Neural-network predictions:

HfSi (Fm-3m) by ML-GGA-PBEsol -> ρ(300 K) 17.5 μΩ-cm